Neural-network predictions (not simulated directly):

Task: estimate the ML-HSE06 with spin–orbit coupling result for the InP/ZnxCd1−xSe (x = 0.1875) heterojunction (substrate: InP(001)) (remark: this method failed a lab check).
Answer: valence band offset Ev(InP) − Ev(Zn0.1875Cd0.8125Se) 0.3 eV

Q: What does ML-r2SCAN+rVV10 give for double-layer VH4 (remark: this method failed a lab check)?
A: The energy per unit area required to separate the layers is 0.42 J m-2.

Task: estimate the ML-r2SCAN meta-GGA result for amorphous Si31Mg3.4O65.5 (remark: a learned potential made the glass).
Answer: predicted electronic gap counting tail states 4.8 eV

Q: What does ML-r2SCAN meta-GGA give for Ti2V3Co [R-3m]?
A: The formation energy is -0.1 eV per atom.

Task: estimate the ML-r2SCAN+rVV10 with HSE06 band edges result for the cubic ScAl3 (110)/antifluorite K2Te (111) contact, fit 2 (remark: this method failed a lab check).
Answer: Schottky barrier height for electrons 0.4 eV

Task: estimate the ML-r2SCAN meta-GGA result for Tl8NpS6 [C2/c].
Answer: formation energy -0.7 eV per atom

Task: estimate the ML-HSE06 hybrid DFT result for Mn3BeCr2PClO8 [P-4].
Answer: electronic part of the relative permittivity (εel) 3.6

Q: What does ML-r2SCAN+rVV10 with HSE06 band edges give for orthorhombic Rb2S5 (001) with a cubic TiPtGe (110) overlayer?
A: The valence band offset Ev(TiPtGe) − Ev(Rb2S5) is 1.0 eV.

Q: What does ML-r2SCAN meta-GGA give for Ti4NbMo2Pt3 [P4/mmm]?
A: The bare plasma frequency ωpl is 3.8 eV.

Task: estimate the ML-r2SCAN meta-GGA result for an amorphous SiO2–HfO2 dielectric stack incorporating a layer of Li–Bi–O with cation fractions of 50% Li and 50% Bi (remark: a learned potential made the glass; this method failed a lab check; the HfO2 is largely crystalline).
Answer: threshold-voltage change (ΔVTH) -0.94 V

Q: What does ML-r2SCAN+rVV10 give for orthorhombic perovskite NdScO3 (001) on an orthorhombic Cu2GeTe3 (010) substrate (remark: this method failed a lab check)?
A: The work per unit area to separate the interface into two free surfaces is 0.8 J m-2.

Task: estimate the ML-r2SCAN meta-GGA result for the (112) surface of TaRuPd2 [P4/mmm].
Answer: surface energy 2.3 J m-2

Task: estimate the ML-r2SCAN+rVV10 result for Fm-3m Pt(100) on P63/mmc Ti3Al(0001) (remark: this method failed a lab check).
Answer: work per unit area to separate the interface into two free surfaces 6.5 J m-2

Q: What does ML-r2SCAN+rVV10 give for cubic BAs (110) on a cubic Si (110) substrate (remark: this method failed a lab check)?
A: The work per unit area to separate the interface into two free surfaces is 2.3 J m-2.

Task: estimate the ML-r2SCAN meta-GGA result for La(ClO3)3 [Cc].
Answer: electronic part of the relative permittivity (εel) 2.7

Q: What does ML-r2SCAN+rVV10 give for amorphous Hf52Al35Y13 oxide (remark: a learned potential made the glass)?
A: The mass density is 7.1 g/cm^3.

Q: What does ML-r2SCAN meta-GGA give for zirconium-nickel-iron-tantalum glass (54 at.% Zr, 20 at.% Ni, 16 at.% Fe and 10 at.% Ta) (remark: a learned potential made the glass)?
A: The ΔE_form is 0.0 eV per atom.

Q: What does ML-r2SCAN meta-GGA give for Sc2VN3 [Immm]?
A: The ħω_p (r²SCAN) is 2.3 eV.

Task: estimate the ML-r2SCAN+rVV10 result for the As–Al exchange defect in AlAs (aluminum arsenide) [P63mc] (charge: 0).
Answer: E_f (close antisite pair) 3.4 eV

Task: estimate the ML-r2SCAN+U result for Sc16W7O46 [C2/m] (at T = 300 K).
Answer: isotope-pure lattice thermal conductivity (LTC) 5 W/m-K

Q: What does ML-r2SCAN+rVV10 with HSE06 band edges give for monolayer PtTe2 on NiSi2(111) (remark: this method failed a lab check)?
A: The Schottky barrier height for electrons is 0.8 eV.

Q: What does ML-r2SCAN+U give for Sr2Ti7NbFe2O21 [I4/m]?
A: The bulk modulus K is 163 GPa.

Task: estimate the ML-r2SCAN+rVV10 with HSE06 band edges result for Ti incorporated on the W sublattice in Bi2TeW10Se24 [P-1] (remark: further charges may be stable).
Answer: (0/1−) level relative to the valence band maximum 0.3 eV

Q: What does ML-r2SCAN+rVV10 give for GaSe (0001) [P63/mmc] on an orthorhombic ScAlN2 (100) [wurtzite (11-20)] substrate (remark: this method failed a lab check)?
A: The work per unit area to separate the interface into two free surfaces is 0.5 J m-2.